Surrogate-model predictions

According to surrogate r2SCAN+rVV10, P63/mmc C(0001) on Pm-3m HoHg(111) has a W<sub>sep</sub> of 0.96 J/m2.
At the surrogate r2SCAN+rVV10 level, the BaCu<sub>2</sub>O<sub>2</sub>(001)/ZnGa<sub>2</sub>O<sub>4</sub>(100) interface shows a W<sub>sep</sub> of 2.14 J/m2.